# Neural-network predictions for possibly hypothetical materials (not calculations)

Formula & Symmetry & Case & Theory & Remark & Result \\
\hline
melt-quenched amorphous Ge$_{0.25}$Te$_{0.43}$S$_{0.32}$ & - & - & ML-r2SCAN+rVV10 & a learned potential made the glass & density 4.3 g/cm³ \\
cubic NaTl$_{3}$F$_{6}$ & Fm$\bar{3}$m & for T = 300 K & ML-r2SCAN meta-GGA & - & isotopically pure lattice thermal conductivity 0.7 W/(m K) \\
melt-quenched amorphous SiYO$_{x}$N$_{y}$ (Si:Y = 65:35, O:N = 66:34) & - & - & ML-r2SCAN meta-GGA & a learned potential made the glass & formation energy -2.5 eV/atom \\
orthorhombic Mg$_{3}$Sn & P222$_{1}$ & magnesium vacancy hopping, path: the easiest & ML-r2SCAN on a learned potential's paths & - & migration barrier 0.3 eV \\
film of hexagonal C(0001) on orthorhombic BaCO$_{3}$(001) & - & - & ML-r2SCAN+rVV10 with HSE06 band edges & this method failed a lab check & electron barrier 5.1 eV \\
amorphous Si57Y24La16Sc3 oxide & - & - & ML-HSE06 hybrid DFT & a learned potential made the glass & predicted gap with tail states 5.8 eV \\
Cs3Pu3S4I4 & Fm-3m & - & ML-r2SCAN and r2SCAN+rVV10 & - & static dielectric constant 10 \\
film of fcc Ag(111) on tetragonal AlGaAs$_{2}$(112) [zincblende (110)] & - & - & ML-r2SCAN+rVV10 with HSE06 band edges & this method failed a lab check & electron barrier 1.0 eV \\
ScCo/β-Ga$_{2}$O$_{3}$(100) & - & - & ML-r2SCAN with HSE06 band edges & this method failed a lab check & electron barrier 0.0 eV \\
CaI2 & P-3m1 & - & ML-r2SCAN+rVV10 & - & mean lattice thermal conductivity with one isotope of each element at 300 K by the Boltzmann equation in r2SCAN 2.3 W/(m K) \\
Ga7 Li8 Mn8 O32 Y1 & P1̄, #2 & - & ML-r2SCAN meta-GGA & without LO-TO splitting & highest zone-center phonon frequency 754 cm-1 \\
monoclinic La$_{3}$Pt$_{4}$Ge$_{6}$(0 1 0) surface & P2$_{1}$/m & - & ML-r2SCAN meta-GGA & - & surface energy 1.1 J/m2 \\